Machine-learning estimates, not calculations

surrogate r2SCAN+rVV10 gives FeGa3 (111) [P4_2/mnm] deposited on ZnTe (111)B [F-43m] an interface separation energy of 1.26 J/m^2.
surrogate r2SCAN+rVV10 predicts that ZrSi2 (001) [Cmcm] deposited on CuAu (101) [P4/mmm] has an interface separation energy of 2.66 J/m^2.
surrogate r2SCAN+rVV10 gives BaSe3 (001) [P-42_1m] deposited on NbRuSb (110) [F-43m] an interface separation energy of 2.13 J/m^2.
surrogate r2SCAN+rVV10 predicts that Ni2Si (001) [Pnma] deposited on Te (10-10) [P3_121] (remark: this method failed a lab check: work of separation) has an interface separation energy of 1.83 J/m^2.
surrogate r2SCAN+rVV10 gives CoAsS (010) [Pca2_1] deposited on LaCuOS (001) [P4/nmm] an interface separation energy of 1.21 J/m^2.
surrogate r2SCAN+rVV10 gives TaMoN (001) [P4/nmm] deposited on Co2MnAl (100) [Fm-3m] an interface separation energy of 2.92 J/m^2.
surrogate r2SCAN+rVV10 predicts that CaSnO3 (0001) [R-3] deposited on CdTe (111)A [F-43m] has an interface separation energy of 0.67 J/m^2.
surrogate r2SCAN+rVV10 gives HfTe5 (010) [Cmcm] deposited on Sc5Ge3 (0001) [P6_3/mcm] an interface separation energy of 1.86 J/m^2.